Approximate values: calculated results with some random noise added.

Q: What is the approximate r2SCAN meta-GGA 3D migration barrier for nickel diffusing interstitially in tetragonal SrTiO₃ (doubly positive) (remark: At the highest saddle the closed shell isn't the lowest electronic state; If the spin changes on the way, to 2 unpaired electrons, the barrier in r2SCAN could be as low as 1.77 eV; If the spin changes on the way, to 2 unpaired electrons, the barrier in HSE06 could be as low as 1.78 eV)? A: about 2.68 eV.
Entry for Zn substituting for Al or Ga at the Al₀.₅Ga₀.₅As/GaAs(001) interface (1.56×10¹⁴ cm⁻²): approximate HSE06 hybrid DFT dopant energy in bulk Al₀.₅Ga₀.₅As relative to bulk GaAs = 0.17 eV.
The n-SBH change that approximate r2SCAN (VASP, relaxed) assigns to Sn for Si in plane 4 (site 6, with 4 Si as neighbours) at a contact of amorphous Ti0.50Si0.50 on Si, wide sample 6 is about 0.15 eV.
[approximate HSE06 hybrid DFT] The energy to transfer the dopant from the Al₀.₅Ga₀.₅As interior to the interface for B in place of Al or Ga at the interface of Al0.5Ga0.5As on GaAs(001) (1.56×10¹⁴ per cm²) is about -0.04 eV.
The approximate r2SCAN+rVV10 with HSE06 band edges value of the Schottky barrier height for electrons for orthorhombic SrCaGe(001) contacted by cubic LuPd(111) (remark: this method failed a lab check: a barrier's change between two metals on one substrate) is 0.82 eV.
In approximate HSE06 with spin–orbit coupling, the valence band lineup (In₀.₃₁₂₅Al₀.₅Ga₀.₁₈₇₅N measured from In₀.₁₈₇₅Al₀.₅Ga₀.₃₁₂₅N) associated with an In₀.₃₁₂₅Al₀.₅Ga₀.₁₈₇₅N/In₀.₁₈₇₅Al₀.₅Ga₀.₃₁₂₅N heterostructure on GaN(0001) (remark: this method failed a lab check: barrier for holes) is about 0.2 eV.
Our approximate HSE06 hybrid DFT estimate of the metastable (+/2+) CTL above the VBM for a Cl_O-Si_Al pair in α-Al₂O₃ is 6.35 eV.
The approximate HSE06 with spin–orbit coupling value of the valence band lineup (In₀.₂₅Ga₀.₇₅As measured from In₀.₀₆₂₅Al₀.₉₃₇₅As₀.₅Sb₀.₅) for a Ga₀.₇₅In₀.₂₅As/In₀.₀₆₂₅Al₀.₉₃₇₅As₀.₅Sb₀.₅ heterostructure on InP(001) is 0.23 eV.
When a F_O-Mg_Hf pair in HfO₂ (Pca2₁, orthorhombic) is treated with approximate r2SCAN meta-GGA, the lowest total energy found for defects 4.94 Å apart minus that of the nearest pair in the -1 charge state is 0.4 eV.
The approximate r2SCAN (VASP, relaxed) prediction for the n-SBH change of As for Si in plane 2 (site 1, with 4 Si as neighbours) at a contact of amorphous Ti0.50Si0.50 on Si, sample 14 is about -0.2 eV.
